* orthorhombic Mg₉AlZn₄Sn₃ (space group Fmmm, orthorhombic): ML-DFT-r2SCAN real part of the dielectric function at 633 nm -22